Surrogate-model predictions for possibly hypothetical materials.

W(110) on CaTiO3(001) (orthorhombic perovskite structure) by ML-r2SCAN+rVV10 with HSE06 band edges => n-type Schottky barrier 0.1 eV